MgSeO4 (space group I-4), interstitial O; ML-HSE06 (remark: further charges may be stable); charge-state transition level (0/+1) referenced to the VBM: 1.55 eV
monoclinic O$_{12}$ReTe$_{2}$V (space group P2$_{1}$), Mo at the Re position; ML-r²SCAN with HSE06 band edges (remark: further charges may be stable); charge-state transition level (0/+1) referenced to the VBM: 1.08 eV
monoclinic As$_{4}$Ca$_{3}$In$_{2}$ (space group C2/c), In on the As site; ML-HSE06 (remark: further charges may be stable); charge-state transition level (0/+1) referenced to the VBM: 0.17 eV
MgZn7Se8 (space group F-43m), Mn on Mg's site; ML-HSE06 (remark: further charges may be stable); charge-state transition level (0/+1) referenced to the VBM: 0.01 eV
double perovskite Ca$_{2}$O$_{6}$ScTa, O self-interstitial; ML-r²SCAN with HSE06 band edges (remark: further charges may be stable); charge-state transition level (0/+1) referenced to the VBM: 1.09 eV
rhombohedral ordered SnZr$_{0.5}$Ti$_{0.5}$O$_{3}$ (space group R3m), Nb at the Zr position; ML-HSE06 (remark: further charges may be stable); charge-state transition level (0/+1) referenced to the VBM: 2.38 eV
AgScO2 (space group R-3m), Sc on Ag's site; ML-HSE06 (remark: further charges may be stable); charge-state transition level (0/+1) referenced to the VBM: 2.45 eV
Sr5CdS6 (space group C2/m), Cd on S's site; ML-DD-RSH-CAM (remark: further charges may be stable); charge-state transition level (0/+1) referenced to the VBM: 3.02 eV
tetragonal Ba$_{4}$Hf$_{3}$O$_{10}$ (space group I4/mmm), Ti at the Hf position; ML-HSE06 (remark: further charges may be stable); charge-state transition level (0/+1) referenced to the VBM: 0.46 eV
orthorhombic CaLu$_{2}$O$_{5}$Sr (space group Cmc2$_{1}$), missing Sr atom; ML-DD-RSH-CAM (remark: further charges may be stable); charge-state transition level (0/+1) referenced to the VBM: 1.45 eV
orthorhombic C$_{19}$H$_{20}$O (space group Cmc2$_{1}$), H self-interstitial; ML-r²SCAN+rVV10 with HSE06 band edges (remark: further charges may be stable); charge-state transition level (0/+1) referenced to the VBM: 1.63 eV
Sc2Se3O12 (space group Pbcn), O vacancy; ML-DD-RSH-CAM (remark: further charges may be stable); charge-state transition level (0/+1) referenced to the VBM: 3.40 eV
trigonal CaSb$_{2}$Zn$_{2}$ (space group P-3m1), Ho at the Ca position; ML-r²SCAN+rVV10 with HSE06 band edges (remark: further charges may be stable; 4f levels left out); charge-state transition level (0/+1) referenced to the VBM: 0.44 eV
orthorhombic GeO (space group Pca2$_{1}$), Sb at the Ge position; ML-r²SCAN+rVV10 with HSE06 band edges (remark: further charges may be stable); charge-state transition level (0/+1) referenced to the VBM: 1.66 eV
cubic Mg$_{31}$O$_{32}$Zn (space group Pm-3m), missing O atom; ML-HSE06 (remark: further charges may be stable); charge-state transition level (0/+1) referenced to the VBM: 3.40 eV
LuTaO4 (space group I41/a), Zr on Lu's site; ML-HSE06 (remark: further charges may be stable); charge-state transition level (0/+1) referenced to the VBM: 5.15 eV